Machine-learning estimates, not calculations

Compound	Theory	Remark	Work of separation [J/m²]
Ba$_2$NF(01$\bar{1}$2)/CaAgP(10$\bar{1}$0) interface	estimated r²SCAN+rVV10	-	1.21
Zr$_9$S$_2$(001)/Ta(100) interface	estimated r²SCAN+rVV10	-	3.89
GaSe(0001) (P6$_3$/mmc)/SiC$_2$N$_4$(110) interface	estimated r²SCAN+rVV10	-	0.06
Cmcm Nb2B3(010) on I4/mcm Fe2B(001)	estimated r²SCAN+rVV10	-	4.39
Fm-3m NbC(100) on Pmn21 Cu2HgSiS4(110)	estimated r²SCAN+rVV10	this method failed a lab check: work of separation	0.73
Pt3Sn(111) on Si2N2O(110) (sinoite structure)	estimated r²SCAN+rVV10	this method failed its lab check	1.92
bcc W(110)/NiGe(101) interface	estimated r²SCAN+rVV10	-	4.37
Cu(100)/Co$_2$B(110) interface	estimated r²SCAN+rVV10	-	3.74
cubic La(111)/MgPd(110) interface	estimated r²SCAN+rVV10	-	2.1
Mo(110)/NbTe$_4$(111) interface	estimated r²SCAN+rVV10	-	2.55
P42/mnm Ti2N(110) on P-3m1 ThCu2P2(0001)	estimated r²SCAN+rVV10	this method failed a lab check: work of separation	3.2
V(100)/BiTi$_8$O$_7$(010) interface	estimated r²SCAN+rVV10	-	3.13